Surrogate-model predictions

Crystal; Symmetry; System; Functional; Remark; Result
hexagonal La2O3; -; C at an O site next to Lu replacing a La atom; ML-HSE06; -; charge-conserving binding energy for C_O(+6) + Lu_La(0) → C_O–Lu_La(+6) 0.62 eV
GeO2; P3121; Cd interstitial carrying total charge +2, α-quartz; surrogate HSE06; -; migration energy 0.26 eV
alpha-Al2O3; -; Cr_i interstitial beside the Al vacancy; ML-HSE06; shallow levels aren't counted; location of ε(0/-1) above the valence band edge 2.14 eV
wurtzite AlN; P63mc; nearest-neighbour pair of substitutional Ga on the Al site and the H interstitial; ML-estimated HSE06; -; complex binding energy for total charge -1 0.06 eV
zinc-blende GaAs; F-43m; one Te atom in place of a host As atom in the first coordination shell of interstitial F; surrogate HSE06; -; binding energy (attraction positive) for Te_As(+1) + F_i(-1) → Te_As–F_i(0) 0.44 eV
HfZrO4; Pc; nearest-neighbour configuration of the O_Hf substitutional defect and Sr on the Hf sublattice, an ordered alloy; estimated HSE06; -; binding energy (attraction positive) for O_Hf(-4) + Sr_Hf(-2) → O_Hf–Sr_Hf(-6) -0.14 eV
BN; F-43m; C_N-Cl_N pair; ML-HSE06; -; binding energy of the complex formed via C_N(-1) + Cl_N(0) → C_N–Cl_N(-1) 0.41 eV
C54 TiSi2; -; vacancy-assisted F on Ti sites (with V_Ti); ML-r2SCAN; -; long-range migration barrier 3.93 eV